## cesium hafnium selenide Cs₄HfSe₄ [P4̄3n], temperature: 300
ML-r2SCAN+rVV10 results
isotope-pure κph at T = 300 K, averaged over directions (BTE, r2SCAN): 0.32 W/(m K)

## ML HfS₂/Hf(0001) interface
ML-r2SCAN+rVV10 results
rigid work of separation: 2.7 J m⁻²

## HfSc₉Ga₁₂Fe₂ intermetallic [P6̄2c]
ML-r²SCAN results
intraband plasma frequency: 1.9 eV

## Cu2 In3 Li4 Ta3 Te12 [P4̄2m], interstitial hydrogen atom
an ML model of the study of a defect (r2SCAN, against HSE06's band edges) results
remark: further charges may be stable
ΔEf of the defect at midgap under optimal growth conditions for its formation: 1.5 eV